Ag5ScF8 in I-4, tetragonal by ML-DFT-r2SCAN → ν 0.440
Ba2ZnGa7 in P-4m2 by ML-DFT-r2SCAN → ν 0.243
Zr3CoB7 in Cmcm by ML-DFT-r2SCAN → ν 0.175
BaLaAu2Zn2 in P-3m1, trigonal by ML-DFT-r2SCAN → ν 0.389
YRuAs in P-62m by ML-DFT-r2SCAN → ν 0.267
UIrSn in Pnma, orthorhombic by ML-DFT-r2SCAN → ν 0.361
Ca4CuHf12 in Im-3m, cubic by ML-DFT-r2SCAN → ν 0.265
La10Cu2Sn7Ge7 in Cmc21 by ML-DFT-r2SCAN → ν 0.262